formula & space group & theory & birefringence \\
\hline
Na2Cd(CO3)2 & R-3m & ML-HSE06 & 0.195 \\